Output of a DFT surrogate for possibly hypothetical materials (not simulated directly)

| compound | symmetry | case | functional | result |
|---|---|---|---|---|
| MgVSe2 | #63 | - | ML-HSE | high-frequency dielectric constant 6.63 |
| KNa2AsO4 | I-42m | neutral O vacancy, O-rich | ML-HSE | formation enthalpy 3.10 eV |
| V5Nb6Mo | Cmmm | - | ML-r²SCAN | estimated Eg 0.00 eV |
| FeMo3O6 | #45 | 300 K | ML-r²SCAN+U | kL (no isotope scattering) 9.6 W/mK |